Approximate values from a learned model (not calculations):

With ML-hybrid DFT (HSE06), we obtain for In$_2$SnS$_4$ (100) in Pnma (from the bulk band edges) a valence band maximum below the vacuum level of 5.78 eV.

With ML-hybrid DFT (HSE06), we obtain for the (010) surface of Gd3InS6 in P21212 (from the bulk band edges) a valence band maximum below the vacuum level of 6.69 eV.

With ML-hybrid DFT (HSE06), we obtain for the (001) surface of Y2Mn2Te5 in C2/m (from the bulk band edges) a valence band maximum below the vacuum level of 5.49 eV.

With ML-r²SCAN+U, we obtain for FeSc$_2$O$_4$ (10$\bar{1}$) in P$\bar{1}$ (from the bulk band edges) a valence band maximum below the vacuum level of 4.31 eV.